Estimates for ideal, clean interfaces

NaCl(100)/GaO2H(100) junction | ML-estimated r²SCAN+rVV10 | work of separation per unit area: 0.28 J m-2
I4/mmm NbGa3(101) on Pm-3m ZrIr3(111) | ML-estimated r²SCAN+rVV10 | work of separation per unit area: 4.18 J m-2